Estimates for ideal, clean interfaces

{"compound": "cubic K₂PtCl₆(100)/cubic ZnSe(110) junction", "method": "ML-r2SCAN+rVV10", "separation work [J/m^2]": 0.17}
{"compound": "cubic NbO(110)/anti-bixbyite Mg₃P₂(110) junction", "method": "ML-r2SCAN+rVV10", "remark": "this method failed a lab check: work of separation", "separation work [J/m^2]": 1.87}
{"compound": "Pt3Sn(111) on Sc-ended ScB2(11−21) (aluminium diboride structure)", "method": "ML-r2SCAN+rVV10", "remark": "this method has passed no lab check, and failed one on pairs that react", "ideal work of separation (W_sep) [J/m^2]": 3.42}
{"compound": "Cmce CoGe2(110) on R-3m AgScO2(11-20)", "method": "ML-r2SCAN+rVV10", "remark": "this method failed a lab check: work of separation", "separation work [J/m^2]": 1.21}
{"compound": "trigonal Co₂AlSi₂(0001)/cubic HfRu(100) junction", "method": "ML-r2SCAN+rVV10", "separation work [J/m^2]": 4.9}
{"compound": "tetragonal TiAl(101)/rhombohedral PdCoO₂(0001) junction", "method": "ML-r2SCAN+rVV10", "separation work [J/m^2]": 6.16}
{"compound": "rhombohedral Sr₂NI(0001)/rhombohedral MgAl₂Se₄(0001) junction", "method": "ML-r2SCAN+rVV10", "separation work [J/m^2]": 0.14}
{"compound": "MAX-phase Ti₂AlN(0001)/hexagonal C(0001) junction", "method": "ML-r2SCAN+rVV10", "separation work [J/m^2]": 2.01}